# Estimates from a network trained on simulations for materials that may not exist (not calculations)

Q: What does ML-r2SCAN+rVV10 give for AuCs4I2Br (space group P2/m)?
A: The conduction-band effective mass is 0.7 mₑ.

Q: What does ML-r2SCAN+rVV10 with HSE06 band edges give for cubic Ag(110)/tetragonal CuAlTe2(110), coincidence cell 2 (remark: this method failed a lab check)?
A: The electron barrier height is 1.4 eV.

Q: What does ML-r2SCAN+rVV10 give for a neutral Sb vacancy in InGa4Sb5 (space group Imm2) (Sb-rich)?
A: The defect formation energy is 2.5 eV.

Task: estimate the ML-r2SCAN+rVV10 with HSE06 band edges result for C2/m CuAl(11-2) on Pna21 MgSiN2(010) (remark: this method failed a lab check).
Answer: electron barrier height 2.7 eV